Estimates for ideal, clean interfaces

HgCdTe2(001) [zincblende (100)] with a ScRh3(111) overlayer by ML-estimated r2SCAN+rVV10 (remark: this method failed a lab check: work of separation) => work of separation 1.79 J/m2
I4/m Ti4O5(001) on P6/mmm ZrB2(10-11) by ML-estimated r2SCAN+rVV10 => work of separation 2.89 J/m2
Al3Sc(111) on Ta-ended Ta2N(0001) (ε-Fe2N structure) by ML-estimated r2SCAN+rVV10 (remark: this method has passed no lab check, and failed one on pairs that react) => work of separation 4.47 J/m2
CoPt(100) with a Ti6O(0001) overlayer by ML-estimated r2SCAN+rVV10 => work of separation 5.44 J/m2
LaInO3(001) with a HoRh(110) overlayer by ML-estimated r2SCAN+rVV10 (remark: this method failed a lab check: work of separation) => work of separation 2.61 J/m2
BaMg2As2(10-11) with a TiRe(110) overlayer by ML-estimated r2SCAN+rVV10 (remark: this method failed a lab check: work of separation) => work of separation 1.67 J/m2
Sr(001)–La-ended La2SiO5(010) interface by ML-estimated r2SCAN+rVV10 (remark: this method failed a lab check: a work of adhesion's change between two substrates) => work of separation 0.74 J/m2
BaAl2O4(10-10) with a Pt(111) overlayer by ML-estimated r2SCAN+rVV10 (remark: this method failed a lab check: work of separation) => work of separation 1.6 J/m2
Co(0001)–Mo2N(100) interface by ML-estimated r2SCAN+rVV10 (remark: this method has passed no lab check, and failed one on pairs that react) => work of separation 3.74 J/m2
Mo3Ge(100) with a Ta5Si3(211) overlayer by ML-estimated r2SCAN+rVV10 => work of separation 4.53 J/m2
Li(100) with a hexagonal C(0001) overlayer by ML-estimated r2SCAN+rVV10 => work of separation 0.8 J/m2
Cu(110) with a monoclinic MoO2(100) overlayer by ML-estimated r2SCAN+rVV10 => work of separation 1.56 J/m2